These calculated values have been blurred a little, so none is exact

- Al2O3 (space group C2/m), Sn_Al–V_Al pair [-2], θ-phase: approximate HSE06 (remark: The r2SCAN search in the smaller supercell gave a path whose top lies 0.3 eV above this path's highest saddle in that same cell) migration barrier (along [0 1 0]) 2.75 eV
- ZnSe (space group F-43m), interstitial nickel diffusion, zinc-blende, charge 0: approximate HSE06 migration barrier (in all three dimensions) 0.31 eV
- Mo (space group Im-3m), Mo-site Cu with an adjacent Mo vacancy, bcc: approximate r2SCAN migration barrier (in all three dimensions) 1.9 eV
- SrTiO3, interstitial Cr carrying total charge +2, tetragonal, unpaired electrons: 4: approximate r2SCAN (remark: The search reached its limit of time before it had tried every likely hop, so a lower path is likelier than usual; The lowest form's or the saddle's largest moves, in the smaller cell and then in HSE06, add up to over 0.8 Å, so HSE06's value is less sure) kinetic barrier to long-range diffusion (in all three dimensions) 1.39 eV